Within ML-r2SCAN, Pd$_2$Ga$_3$ (P-3m1, #164) is found to have a modulus of rigidity of 44.0 GPa.
HfUBi (I4/mmm) was studied in ML-r2SCAN, where its modulus of rigidity equals 35.0 GPa.
Pd4Ga3Cr (R3) was studied in ML-r2SCAN, where its modulus of rigidity equals 46.8 GPa.
Sc$_2$PN (P6$_3$/mmc, #194) was studied in ML-r2SCAN, where its modulus of rigidity equals 91 GPa.
V$_5$InC$_2$ (I4/mmm, #139) was studied in ML-r2SCAN, where its modulus of rigidity equals 114 GPa.
Within ML-r²SCAN+rVV10, AgIn$_7$Ge$_8$Te$_{20}$ (P1, #1) is found to have a modulus of rigidity of 12.4 GPa.
Within ML-r²SCAN+rVV10, CsHf$_6$Te$_2$Se$_2$ (P4mm, #99) is found to have a modulus of rigidity of 33.5 GPa.
Within ML-PBEsol, Bi$_2$Sb$_2$O$_3$ (P-31m, #162) is found to have a modulus of rigidity of 20.4 GPa.